These calculated values have been blurred a little, so none is exact.

The value we adopt for the approximate r²SCAN with HSE06 band edges n-type SBH of NiSi2 on Si(110), with segregated Mo (remark: this method failed its lab check) is 0.41 eV.
The E_bind (Fermi level at the host's own trapped hole's level, isolated defects minus complex) obtained with approximate DFT-HSE06 for the Sc_Hf–Y_Hf center in hafnium(IV) oxide (Pca2_1) (remark: the host may rearrange around Sc_Hf–Y_Hf(+1); a lower state of Sc_Hf–Y_Hf(+1) may be missing; the host may rearrange around Sc_Hf(+1); the host may rearrange around Y_Hf(+1)) is about 0.93 eV.
Entry for an interfacial Tl_Ge or Tl_Si defect in the Si0.75Ge0.25/Si(001) heterostructure (1.69×10¹⁴ per cm²) (remark: the alloy is an ordered stand-in): approximate DFT-HSE06 dopant energy difference (Si0.75Ge0.25 interior minus Si interior) = about -0.24 eV.
For the Si_Zn–H_i center in wurtzite zinc monoxide, we find the approximate DFT-HSE06 metastable (2+/+) thermodynamic transition level below the conduction band edge to be 1.78 eV.
